| Formula | Space group | System | Method | Remark | Result |
|---|---|---|---|---|---|
| W3Ga/a-SiO2 gate stack | - | - | ML-r2SCAN | a learned potential made the glass | rigid work of separation 0.60 J/m^2 |
| P42/nmc HfO2(100) on F-43m InAs(100) | - | - | ML-r²SCAN+rVV10 | this method failed a lab check | work of separation 0.92 J/m^2 |
| V2Bi4O11 | P-1 | - | ML-HSE06 | - | ε_∞ 5.25 |
| bcc Mo | - | dilute Pt impurity | ML-r2SCAN | - | dissolution energy from the elemental solute 0.33 eV |
| SrZr4P6O24(12-32) slab | R-3 | from the bulk band edges | ML-HSE06 | - | VBM depth below vacuum 8.85 eV |
| Ta2O5–SiO2–Al2O3 glass (48 mol% Ta2O5, 42.5 mol% SiO2, 9.4 mol% Al2O3) | - | - | ML-r2SCAN | a learned potential made the glass | zero-frequency dielectric constant 11.0 |
| Sr0.5Pb0.5Zr0.75Hf0.25O3/AgSbO3 on Ba0.5Pb0.5TiO3(001) | - | - | an ML model of a dielectric-dependent hybrid + SOC | this method failed a lab check | electron barrier from Sr0.5Pb0.5Zr0.75Hf0.25O3 into AgSbO3 -3.30 eV |
| two-layer YOBr | - | - | ML-r²SCAN+rVV10 | this method failed a lab check | work of separation 0.242 J/m^2 |
| NiCu3Zn4 | P4/mmm | - | ML-r²SCAN, quasi-harmonic to first order | - | α_V/3 at 300 K (r2SCAN) 17.1 ppm/K |
| IrTe2/monolayer ZrS2 junction | - | - | ML-r²SCAN+rVV10 with HSE06 band edges | this method failed a lab check | n-type SBH 0.30 eV |
| I41/a SrWO4(112) on Cm AlGa3N4(010) [wurtzite (11-20)] | - | - | ML-r²SCAN+rVV10 | this method failed a lab check | work of separation 1.21 J/m^2 |
| In7Ga2Ba3 | Pnma | - | ML-r2SCAN | - | estimated energy band gap 0.00 eV |
| interface of InAlN (6.25% In) with InGaN (37.5% In) on In0.125Ga0.875N(0001) | - | - | ML-HSE06 + SOC | this method failed a lab check | hole barrier from In0.0625Al0.9375N into In0.375Ga0.625N -0.74 eV |
| SiO2/HfO2 (amorphous, oxide dipole layer with Nb/Ti = 75/25) | - | - | ML-r2SCAN | a learned potential made the glass; this method failed a lab check; the HfO2 is largely crystalline | shift in threshold voltage -0.198 V |
| amorphous Al49Nb33Si13Hf5 oxide | - | - | ML-r²SCAN+rVV10 | a learned potential made the glass | ΔE_f -3.06 eV/atom |
| KNbO3/LaAl0.25Sc0.75O3 on KNbO3(001) | - | - | an ML model of a dielectric-dependent hybrid + SOC | this method failed a lab check | electron barrier from KNbO3 into LaAl0.25Sc0.75O3 3.34 eV |
| interface of β-Al1.25In0.5Ga0.25O3 with β-Al0.25In0.25Ga1.5O3 on β-Ga2O3(001) | - | - | an ML model of a dielectric-dependent hybrid + SOC | this method failed a lab check | electron barrier from β-Al1.25In0.5Ga0.25O3 into β-Al0.25In0.25Ga1.5O3 -0.41 eV |
| CoSi2(110)/monolayer MoTe2 junction | - | - | ML-r²SCAN+rVV10 with HSE06 band edges | this method failed a lab check | n-type SBH 0.57 eV |
| SnAlAs | Cc | - | ML-r2SCAN | - | κ_L (avg., isotopically pure, 300 K, r2SCAN-BTE) 19.1 W m-1 K-1 |
| P63/mmc WSe2(0001) on I41/amd ScPO4(100) | - | - | ML-r²SCAN+rVV10 with HSE06 band edges | - | hole barrier from WSe2 into ScPO4 3.90 eV |
| BaO(001) (rock salt type)/Ni(111) interface | - | - | ML-r²SCAN+rVV10 with HSE06 band edges | - | n-type SBH 1.43 eV |
| CeGdRh2Br2 | Cm | - | ML-r²SCAN+D4 | - | bulk modulus 35.0 GPa |
| ErRa(211) slab | Pm-3m | - | ML-r2SCAN | - | E_vac − E_F 2.44 eV |
| SnIn2TeO8 | Cmmm | - | ML-HSE06 | - | ε_∞ 3.96 |
| Sb60Te22S18 glass (at.%) | - | - | ML-r²SCAN+rVV10 | a learned potential made the glass | dens. 5.57 g/cm^3 |
| FBe6Au11O24 | C2/m | - | ML-r2SCAN | - | electronic contribution to the dielectric constant from r2SCAN 6.53 |
| Pd3(TaO4)2 | P-1 | (01-1) surface, from the bulk band edges | ML-HSE06 | - | VBM depth below vacuum 6.79 eV |
| Ba2CaLuAu2S2F7 | P-1 | - | ML-r²SCAN and HSE06 | - | ε_∞ 3.79 |
| Fm-3m CaSe(100) on P63mc AlN(0001)A | - | - | ML-r²SCAN+rVV10 | this method failed a lab check | work of separation 1.53 J/m^2 |
| SnZn7La2 | P-4m2 | - | ML-r2SCAN | - | estimated energy band gap 0.00 eV |
| Au | Fm-3m | dilute N solute | ML-r2SCAN | - | dissolution energy from the elemental solute 3.07 eV |
| ZnAg11Sr | C2/m | point defect V_Ag[0], Ag-rich conditions | ML-r2SCAN | - | defect formation enthalpy ΔH_f 0.65 eV |